Task: estimate the ML-DFT-HSE06 result for cubic ORb6Se2 (Fm-3m).
Answer: estimated band gap 2.28 eV

Task: estimate the ML-r2SCAN+rVV10 with HSE06 band edges result for tetragonal Pd4S (001) on tetragonal Sr2ZnN2 (001) (remark: this method failed a lab check).
Answer: Schottky barrier Φn 0.96 eV

Task: estimate the ML-r2SCAN+rVV10 with HSE06 band edges result for rhombohedral perovskite LaCuO3 (10-14) on trigonal La2O3 (01-11) (remark: this method failed a lab check).
Answer: Schottky barrier Φn 3.89 eV

Task: estimate the ML-r2SCAN with HSE06 band edges result for a ScSi contact on α-Ga2O3 (0001) (remark: this method failed a lab check).
Answer: Schottky barrier Φn -0.01 eV

Task: estimate the ML model of a learned potential result for glassy Al0.46Si0.38Y0.16O1.69.
Answer: ρ 3.01 g/cm³

Task: estimate the ML-DFT-HSE06 result for the (001) surface plane of orthorhombic NH4ZrSO4·2H2O (P212121) (from the bulk band edges).
Answer: ionization potential (IP) 7.53 eV

Task: estimate the ML-DFT-r2SCAN result for a neutral sulfur-site vacancy in triclinic CaCu2Hg5S9Zn2 (P-1) (S-rich regime).
Answer: formation energy E_f 1.37 eV

Q: What does ML-DFT-HSE06 give for orthorhombic O6PdSrW (C2221)?
A: The estimated band gap is 2.76 eV.

Q: What does ML-DFT-r2SCAN give for monoclinic Cs3F6Ir (P21/c)?
A: The CBM effective mass is 4.8 m_e.

Task: estimate the ML-DFT-HSE06 result for Se vacancy in AgAlSSe (I212121) (remark: further charges may be stable).
Answer: charge-state transition level (0/-1) referenced to the VBM 2.24 eV

Q: What does ML-r2SCAN+rVV10 give for the rhombohedral LiTaO3 (11-20)/monoclinic As2S3 (010) interface (remark: this method failed a lab check)?
A: The work of separation is 0.43 J/m^2.

Q: What does ML-r2SCAN+rVV10 give for Mg3Np3BeBrCl19 (Ima2)?
A: The hole effective mass is 24.3 m_e.

Q: What does ML-r2SCAN with hybrid band edges give for the single-layer WS2–amorphous Si2Sn2O7 interface (remark: a learned potential made the glass; this method failed a lab check)?
A: The band offset CBM(Si2Sn2O7) − CBM(WS2) is -0.26 eV.

Q: What does ML-DFT-HSE06 give for the (110) surface plane of orthorhombic BaInN5Nb2 (Pnma) (from the bulk band edges)?
A: The ionization potential (IP) is 4.81 eV.

Task: estimate the ML-DFT-r2SCAN result for the (112) surface plane of orthorhombic Cd2CuPd (Cmcm).
Answer: work function φ 4.35 eV

Task: estimate the ML-r2SCAN+rVV10 with HSE06 band edges result for ζ-Fe2N-type W2C (010) on layered perovskite Ca3Ti2O7 (100) (remark: this method failed a lab check).
Answer: Schottky barrier Φn 0.23 eV

Q: What does ML-DFT-HSE06 give for triclinic CoO12PtTa4 (P-1)?
A: The electronic dielectric constant is 5.25.

Task: estimate the ML-r2SCAN+rVV10 result for monoclinic HIO4Zn (Cc) (remark: without LO-TO splitting).
Answer: highest-frequency Γ mode without LO–TO splitting 3775 1/cm

Q: What does ML-DD-r2SCANH with spin-orbit coupling give for tetragonal I3LiO8 (P-4)?
A: The estimated band gap is 5.57 eV.

Task: estimate the ML-r2SCAN, quasi-harmonic to first order result for SrAu3Zn (I4/mmm).
Answer: direction-averaged linear expansion coefficient αL(300 K) computed with the r2SCAN functional 17.9 ppm/K

Q: What does ML-PBEsol with spin–orbit coupling give for orthorhombic Fe11LaMo (Imm2)?
A: The electrical resistivity at 300 K is 70 μΩ-cm.

Task: estimate the ML-r2SCAN+rVV10 result for the (010) surface plane of orthorhombic BiCsSr (Pnma).
Answer: ionization potential (IP) 2.73 eV

Q: What does ML-DFT-HSE06 give for the (11-20) surface of Ni2Mo3O8 (P63mc) (from the bulk band edges)?
A: The ionization potential (IP) is 6.46 eV.

Task: estimate the ML-DFT-r2SCAN result for the (10-1) surface of Rb2Ga4S7 (P-1).
Answer: γ_surf 0.23 J/m^2